Estimates, from a fitted model

compound | ML-estimated energy gap [electron volts]
Ba2SiHgO5 | 3.5
AgNbNa2S4 | 2.6
Cd3Se2Cl2 (I213, #199) | 2.6
K3As10.92Sb0.08 | 1.4
Te0.1S0.9 (P3121, #152) | 2.3
Ir7O5Cl11 | 1.7
W5Tl4O17 | 3.3
TiS1.9O0.1 | 0.71
Ga2Ta2CaO9 | 4.5
AlN0.9Ru0.1 | 4.5
Nb0.4Hf0.5N0.5O1.6 | 2.5
Ho0.99La0.01NiBi | 0.03
In0.2Ga0.8P | 2.2
Cd0.99Bi0.01O | 2.5
PdH24N8F2 | 3.6
MnSi2 (P6222, #180) | 0.59
PrAsSe2O8 | 4.6
AlBa2SbS5 | 2.7
Al5C3As | 2.0
Ba0.57Sr0.43Si2 | 1.2
Sc3NaS5 | 2.3
Ba0.02Ca1.98MgB6O12 | 7.5
Ta2V2CaO11 | 2.6
CsPbI0.17Cl2.83 | 2.8